Estimates from a network trained on simulations for real and hypothetical materials

monoclinic PrZnAsO₄ in P2₁, no. 4
functional: ML-DFT-HSE06
remark: 4f levels left out
estimated bandgap: 4.51 eV

tetragonal ordered Mg₀.₅Zn₀.₅ZrAs₂ in I4̄, no. 82
functional: ML-G0W0 with spin-orbit coupling
estimated bandgap: 1.18 eV

orthorhombic Mg₅O₆Si in Cmmm, no. 65
functional: ML-DFT-HSE06
estimated bandgap: 2.54 eV

tetragonal Ca₃Ga₂O₆ in I4/mmm, no. 139
functional: ML-DFT-HSE06
estimated bandgap: 3.12 eV

orthorhombic Be₄As₂O in Cmce, no. 64
functional: ML-DFT-HSE06
estimated bandgap: 1.42 eV

TeFeI2F2 in C2
functional: ML-DFT-HSE06
estimated bandgap: 1.46 eV

monoclinic Ba₄MnBi₂BS₁₀ in C2/c, no. 15
functional: ML-DD-RSH-CAM with spin-orbit coupling
estimated bandgap: 1.55 eV

tetragonal Fr₂SbCl₅ in I4mm, no. 107
functional: ML-DFT-HSE06
estimated bandgap: 4.13 eV

orthorhombic Ag₅S₃ in Amm2, no. 38
functional: ML-DFT-HSE06
estimated bandgap: 0.00 eV

monoclinic Cd₂Al₂Te₅ in C2, no. 5
functional: ML-DFT-HSE06
estimated bandgap: 2.33 eV

tetragonal Cs₂Pt₃US₆ in P4/m, no. 83
functional: ML-DFT-HSE06
estimated bandgap: 2.00 eV

triclinic Ca₂MnNbO₆ in P1, no. 1
functional: ML-DFT-HSE06
estimated bandgap: 2.39 eV

monoclinic InAg(SeO₄)₂ in C2/m, no. 12
functional: ML-G0W0 with spin-orbit coupling
estimated bandgap: 3.85 eV

orthorhombic InP₅ in Pmc2₁, no. 26
functional: ML-DFT-HSE06
estimated bandgap: 0.85 eV

rhombohedral K₂ZrTe₃O₁₂ in R3̄m, no. 166
functional: ML-HSEsol
estimated bandgap: 3.76 eV

monoclinic Ir₂Ca₂P₃ in C2/m, no. 12
functional: ML-DFT-HSE06
estimated bandgap: 0.00 eV